Estimates for ideal, clean interfaces

Calculations on tetragonal PbTiO3(100) covered by antifluorite Rh2P(111) with estimated r2SCAN+rVV10 (remark: this method failed a lab check: work of separation) yield a work of separation of 1.16 J/m². Calculations on cubic TiN(100) covered by tetragonal Zr2Si(001) with estimated r2SCAN+rVV10 yield a work of separation of 3.25 J/m². With estimated r2SCAN+rVV10, we obtain for orthorhombic GeF2(100) covered by orthorhombic Ta3N5(001) a work of separation of 1.41 J/m². Calculations on orthorhombic InS(010) covered by D03 Fe3Si(110) with estimated r2SCAN+rVV10 (remark: this method failed a lab check: work of separation) yield a work of separation of 2.37 J/m². Calculations on hexagonal SrCuAs(11-20) covered by hexagonal Cr2AlC(0001) with estimated r2SCAN+rVV10 (remark: this method failed a lab check: work of separation) yield a work of separation of 2.6 J/m². With estimated r2SCAN+rVV10, we obtain for fcc Rh(100) covered by tetragonal Zr9S2(001) a work of separation of 5.44 J/m². With estimated r2SCAN+rVV10, we obtain for tetragonal FePd(101) covered by L12 NbIr3(100) a work of separation of 4.46 J/m². Calculations on orthorhombic SnS(100) covered by tetragonal Mn2Au(001) with estimated r2SCAN+rVV10 (remark: this method failed a lab check: work of separation) yield a work of separation of 1.63 J/m².